Estimated by a model fitted to DFT

c-Si, As_Si-Co_i pair | ML-HSE06 | binding energy (positive if they attract) (As_Si(+1) + Co_i(0) + e⁻ → As_Si–Co_i(0)): 0.22 eV
ferroelectric orthorhombic HfO2, nearest-neighbor pair of phosphorus on the hafnium site and a beryllium atom occupying a hafnium site | surrogate HSE06 (remark: shallow levels aren't counted) | ε(+2/+1) referenced to the valence band edge: 0.75 eV
monoclinic ZrO2 (P21/c), titanium on the zirconium site next to tungsten at a zirconium site | surrogate HSE06 | neutral complex dissociation energy: 0.16 eV
rhombohedral LaAlO3, complex of N in place of one O atom and Sc replacing an Al atom | ML-HSE06 | energy released by the reaction N_O(-1) + Sc_Al(0) → N_O–Sc_Al(-1): -0.04 eV